Throughout this document, values are a machine-learned model's estimates of what the named functional would produce, not calculations or measurements. Some random noise has been added.

The neutral complex binding energy that ML-estimated HSE06 assigns to the Au-on-Hf substitution with an extra W atom between lattice sites as its nearest neighbour in HfO2 (P21/c) is about 7.32 eV.
Turning to the Fe_i defect at the plane of contact between ScSi and Ge(001) (remark: an idealized interface), the ML-estimated r2SCAN best-site segregation energy (interface minus semiconductor interior) amounts to -2.38 eV.
ML-estimated r2SCAN puts the segregation energy per atom (most stable interface position minus a position inside the semiconductor) for the Ti interstitial placed at the Au-on-Ge(111) interface (remark: an idealized interface) at -1.8 eV.
If you need the interfacial work of separation (both surfaces relaxed, impurity retained by the one that binds it more strongly) for RuAl(110) on Mg-ended cubic perovskite-type KMgF3(001) with an amount of Cl equivalent to 0.44 ML between them (remark: this method failed a lab check: a work of adhesion's change between two substrates), ML-estimated r2SCAN+rVV10 gives 0.2 J/m².
The table lists the ML-estimated HSE06 binding energy for a complex of an extra Li atom between lattice sites and one Pd atom in place of a host Ge atom at nearest-neighbour separation in Ge (remark: all defects neutral) as 1.2 eV.
We report the ML-estimated HSE06 binding energy of the added interstitial for the complex formed when Sc at an interstitial site joins the vacancy-centred B4V cluster in Si (remark: all defects neutral) as 3.77 eV.
The energy of segregation (dopant at the optimal interface site minus dopant in the semiconductor) that ML-estimated r2SCAN assigns to an extra Zn atom between lattice sites at the NbGe2 (CrSi2 type)/Si(110) interface (remark: an idealized interface) is -2.6 eV.
